Surrogate-model predictions

polar orthorhombic HfO2 [Pca21], Mg on Hf's site next to Nb on Hf's site | estimated HSE06 (remark: shallow levels aren't counted) | transition level above valence band (-3/-4): 5.88 eV